Values estimated by a neural network for known or invented materials (not calculations)

CdCuAgSiS4 in I-4, In_{Cd}, at the defect's most favorable μ limit | ML-r2SCAN with HSE06 band edges (remark: further charges may be stable) | defect formation energy of the +1 charge state for EF at the valence band edge -0.55 eV
ZnGeO3 (zinc metagermanate) in R3c, F_{O}, at the defect's most favorable μ limit | ML-r2SCAN with HSE06 band edges (remark: further charges may be stable) | defect formation energy of the +1 charge state for EF at the valence band edge -2.41 eV
Mg2SiO4 in I-4m2, Ba on Mg's site, in the growth that favours it most | ML-r2SCAN with HSE06 band edges (remark: further charges may be stable) | defect formation energy of the +1 charge state for EF at the valence band edge 0.97 eV
Mo4La3O16F in P-1, F_{O}, at the defect's most favorable μ limit | ML-r2SCAN with HSE06 band edges (remark: further charges may be stable) | defect formation energy of the +1 charge state for EF at the valence band edge -2.63 eV